## Mg5CdO6 in C2/m
ML-r²SCAN results
mean longitudinal polar phonon: 78.7 meV